Learned estimates of DFT results (not calculations):

When FO3ScTi (211) in P4/m is calculated with ML-r²SCAN, the γ_surf is 0.82 J/m². When LaMgY14 in Amm2 is calculated with ML-r²SCAN, the bulk modulus B0 is 38.0 GPa. When NiSbZr (10-12) in P63/mmc is calculated with ML-RPBE, the RPBE ΔE_ads(*N) is -1.32 eV. When OsTc3 in P63/mmc is calculated with ML-r2SCAN+rVV10, the bulk modulus B0 is 354 GPa. When bixbyite O3V2 (111) is calculated with ML-r2SCAN+U, the E_vac − E_VBM is 4.58 eV. When B22P3Se4 in P-3m1 is calculated with ML-r²SCAN, the high-frequency dielectric constant ε∞ (r2SCAN) is 6.21. When Hg2Mg2OSe3 (101) in C2 is calculated with ML-r2SCAN+rVV10, the E_vac − E_VBM is 5.96 eV. We ran ML-r2SCAN+rVV10 on AlGePZn2 in P21/m (remark: without LO-TO splitting) and found that its highest Γ-point phonon frequency is 390 cm-1. When a-Si-La-Y-O-N (cation ratio Si:La:Y = 54:27:19, N/(N+O) = 0.2) is calculated with ML-r²SCAN (remark: a learned potential made the glass), the estimated band gap (tail states included) is 3.56 eV. We ran ML-r2SCAN with hybrid band edges on a film of a-La2O3 on monolayer MoS2 (remark: a learned potential made the glass; this method failed a lab check) and found that its conduction band offset (La2O3 relative to MoS2) is 3.72 eV. When Ti3Ni2Ru in P4/mmm is calculated with ML-r²SCAN, the room-temperature resistivity is 37.4 micro-ohm cm. When a-Pb-Sc-O-N (cation ratio Pb:Sc = 66:34, N/(N+O) = 0.23) is calculated with ML-r²SCAN (remark: a learned potential made the glass), the static relative permittivity εr is 21.4. We ran ML-r2SCAN+rVV10 on LaSbSe6Y6 in P42/mcm and found that its formation energy from the elements is -2.00 eV atom⁻¹. We ran ML-r²SCAN on the (105) surface of Sc2SnO2 in I4/mmm and found that its workfunction is 3.68 eV. When Mo3O12SiW in Pnma is calculated with ML-r2SCAN+U+rVV10, the bulk modulus B0 is 74 GPa. When AgIn4Sn3Sr2 in P-4m2 is calculated with ML-r²SCAN, the formation energy from the elements is -0.34 eV atom⁻¹. We ran ML-r2SCAN+U on F6FeMgNa2 in R3 and found that its bulk modulus B0 is 72 GPa. When BaHCl(001) [P4/nmm] with a BN(0001) [P63/mmc] overlayer is calculated with ML-r2SCAN+rVV10 with HSE06 band edges, the valence band offset (BN relative to BaHCl) is -0.41 eV. When an Al contact to InGaP2(001) is calculated with ML-r²SCAN, the interfacial energy σ is 0.35 J/m². When AlCu (20-23) in P63/mmc is calculated with ML-RPBE, the CO adsorption energy (RPBE) is -0.44 eV. We ran ML-r2SCAN+rVV10 on CrMgMn3Te8 in C2/m and found that its formation energy from the elements is -0.49 eV atom⁻¹. When a GaAs1−xSbx (x = 0.3125)/In0.5Al0.5As0.8125P0.1875 heterostructure, coherently strained to (110)-oriented Ge is calculated with ML-HSE06 with spin–orbit coupling (remark: this method failed a lab check), the conduction band offset (In0.5Al0.5As0.8125P0.1875 relative to GaAs0.6875Sb0.3125) is -0.02 eV. We ran ML-HSE06 on Lu2Ba2SbAsO2 in P2/m and found that its formation energy from the elements is -2.25 eV atom⁻¹. We ran ML-HSE06 on Cu on Mg's site in Cs4Mg3H10 in Cmce (remark: further charges may be stable) and found that its (+1/0) CTL above the VBM is 2.27 eV.